Surrogate-model predictions

formula & theory & remark & result \\
\hline
cubic PrMg$_{2}$(111)/cubic NdHg(111) junction & estimated r2SCAN+rVV10 & - & interface separation energy 1.9 J/m² \\
P63/mcm Y5Ge3(10-10) on P63/mmc Cd(0001) & estimated r2SCAN+rVV10 & - & interface separation energy 1.9 J/m² \\
cubic Fe$_{3}$Si(110)/cubic Lu$_{2}$Ti$_{2}$O$_{7}$(110) junction & estimated r2SCAN+rVV10 & this method failed a lab check: work of separation & interface separation energy 1.3 J/m² \\
C2221 Y3TaO7(110) on I41/amd GdVO4(100) & estimated r2SCAN+rVV10 & - & interface separation energy 1.6 J/m² \\
Ta(110) on AlN(10−10) (wurtzite structure) & estimated r2SCAN+rVV10 & this method failed its lab check & work of interfacial separation per unit area 3.2 J/m² \\
cubic KMgF$_{3}$(110)/tetragonal Si$_{3}$Ge(112) [diamond structure (110)] junction & estimated r2SCAN+rVV10 & - & interface separation energy 0.9 J/m² \\
SnSe(100) [Pnma]/hexagonal SrIn$_{2}$P$_{2}$(10$\bar{1}$0) junction & estimated r2SCAN+rVV10 & - & interface separation energy 0.5 J/m² \\
cubic Co(111)/rhombohedral IrF$_{3}$(0001) junction & estimated r2SCAN+rVV10 & this method failed a lab check: work of separation & interface separation energy 2.1 J/m² \\
cubic Mo$_{3}$Ge(110)/cubic ScNi$_{2}$(110) junction & estimated r2SCAN+rVV10 & - & interface separation energy 5.8 J/m² \\
hexagonal Zr$_{3}$Al$_{3}$C$_{5}$(0001)/cubic ZnAl$_{2}$O$_{4}$(111) junction & estimated r2SCAN+rVV10 & this method failed a lab check: work of separation & interface separation energy 2.3 J/m² \\
Hf(0001)–C(001) (diamond structure) interface & estimated r2SCAN+rVV10 & this method failed its lab check & work of interfacial separation per unit area 4.6 J/m² \\
tetragonal TaO$_{2}$(101)/rhombohedral PtCoO$_{2}$(0001) junction & estimated r2SCAN+rVV10 & - & interface separation energy 5 J/m² \\
cubic NbRh$_{3}$(110)/cubic Co$_{2}$FeGa(100) junction & estimated r2SCAN+rVV10 & - & interface separation energy 5.1 J/m² \\
rhombohedral MoB$_{2}$(10$\bar{1}$4)/hexagonal MoSe$_{2}$(0001) junction & estimated r2SCAN+rVV10 & this method failed a lab check: work of separation & interface separation energy 0.7 J/m² \\
tetragonal Ta$_{2}$Si(101)/tetragonal PtS(101) junction & estimated r2SCAN+rVV10 & this method failed a lab check: work of separation & interface separation energy 2.8 J/m² \\
cubic Ti$_{3}$AlC(100)/tetragonal ZnF$_{2}$(100) junction & estimated r2SCAN+rVV10 & this method failed a lab check: work of separation & interface separation energy 1.7 J/m² \\
hexagonal Zr(0001)/orthorhombic PtGe(001) junction & estimated r2SCAN+rVV10 & - & interface separation energy 3.7 J/m² \\
orthorhombic Si$_{2}$N$_{2}$O(110)/orthorhombic Ca$_{2}$Ge(001) junction & estimated r2SCAN+rVV10 & - & interface separation energy 2 J/m² \\
rhombohedral As(0001)/cubic InTe(100) junction & estimated r2SCAN+rVV10 & - & interface separation energy 0.4 J/m² \\
Pm-3m NdCd(110) on Fm-3m TiN(100) & estimated r2SCAN+rVV10 & - & interface separation energy 1.5 J/m² \\
orthorhombic PtSi(101)/rhombohedral Ba$_{2}$NF(0001) junction & estimated r2SCAN+rVV10 & this method failed a lab check: work of separation & interface separation energy 1 J/m² \\
cubic MgPd(110)/monoclinic MoO$_{2}$(100) junction & estimated r2SCAN+rVV10 & - & interface separation energy 1.5 J/m² \\
rhombohedral Ba$_{3}$P$_{2}$O$_{8}$(0001)/rhombohedral ZnSnF$_{6}$(01$\bar{1}$2) junction & estimated r2SCAN+rVV10 & - & interface separation energy 0.3 J/m² \\
Ce(111) on Si-ended Ti3SiC2(0001) (312 MAX structure) & estimated r2SCAN+rVV10 & this method has passed no lab check, and failed one on pairs that react & work of interfacial separation per unit area 3.3 J/m² \\
cubic CoAl(110)/hexagonal WSe$_{2}$(0001) junction & estimated r2SCAN+rVV10 & this method failed a lab check: work of separation & interface separation energy 0.9 J/m² \\
tetragonal ZnIn$_{2}$Te$_{4}$(100)/cubic SrS(100) junction & estimated r2SCAN+rVV10 & - & interface separation energy 0.3 J/m² \\
hexagonal MoC(10$\bar{1}$0)/monoclinic La$_{2}$Si$_{2}$O$_{7}$(001) junction & estimated r2SCAN+rVV10 & this method failed a lab check: work of separation & interface separation energy 1.2 J/m² \\
tetragonal MoO$_{2}$(100)/rhombohedral Ni$_{3}$C(11$\bar{2}$3) junction & estimated r2SCAN+rVV10 & - & interface separation energy 1.9 J/m² \\
P63/mmc AlTi4N3(0001) on Fm-3m Rb2PtCl6(111) & estimated r2SCAN+rVV10 & this method failed a lab check: work of separation & interface separation energy 1.9 J/m² \\
cubic SrMg(100)/cubic ZrN(100) junction & estimated r2SCAN+rVV10 & - & interface separation energy 1.5 J/m² \\
hexagonal Nb$_{2}$GaC(0001)/hexagonal ThNi$_{2}$(10$\bar{1}$1) junction & estimated r2SCAN+rVV10 & - & interface separation energy 3.9 J/m² \\
cubic Mo$_{3}$Al$_{2}$C(110)/hexagonal Tc(10$\bar{1}$1) junction & estimated r2SCAN+rVV10 & - & interface separation energy 4.7 J/m² \\